Machine-learning estimates, not calculations

ML-predicted HSE06 run on La2O3 (space group P-3m1), +1 state of Cl atom at an interstitial site, hexagonal finished: migration energy = 1.23 eV
surrogate r2SCAN run on rock-salt MgO, diffusing Cr interstitials, q = 0 finished: energy barrier for diffusion (excluding formation) = 0.54 eV